Surrogate-model predictions for materials that may not exist (not first-principles results).

ML-r2SCAN+U and HSE06 run on FeHMnO₄ [R3̄] finished: electronic permittivity = 4.96
ML-r²SCAN run on LaNbO₄ [I4₁/a] finished: electronic permittivity = 4.25
ML-r²SCAN run on AcBaNO [Pca2₁] finished: electronic permittivity = 5.02
ML-r²SCAN run on GeN₄P₂ [Pna2₁] finished: electronic permittivity by r2SCAN = 4.73
ML-r²SCAN run on Na3Mg(CO3)2Br [Fd-3] finished: electronic permittivity = 2.39
ML-r²SCAN run on As₂O₉Sn₄ [P2₁/c] finished: electronic permittivity = 4.14
ML-r²SCAN run on CsCu₂PaS₄ [C2/m] finished: electronic permittivity by r2SCAN = 6.46
ML-r2SCAN+rVV10 and HSE06 run on HgBi5O9 [P1] finished: electronic permittivity = 5.84